According to ML-r²SCAN+rVV10, a hexagonal Co(10-10)/hexagonal YCuO<sub>2</sub>(11-22) stack, lattice match 3 (remark: this method failed a lab check) has a W<sub>sep</sub> of 1.82 J/m^2.
According to ML-r²SCAN, Pd<sub>2</sub>PtCuAl<sub>4</sub>Ge<sub>2</sub> (P3m1) has a predicted E<sub>gap</sub> of 0.00 eV.
According to ML-HSE06+D3, Sc<sub>6</sub>Te<sub>6</sub>Se<sub>2</sub>S (R-3m) has a static ε<sub>r</sub> of 20.4.
At the ML-r²SCAN level, intermetallic Ni<sub>6</sub>CoGa (C2/m) shows a ΔH<sub>f</sub> of -0.11 eV/atom.